InNiCu₂ (Pm-3m) by ML-DFT (r2SCAN) -> heat of formation 0.0 eV/atom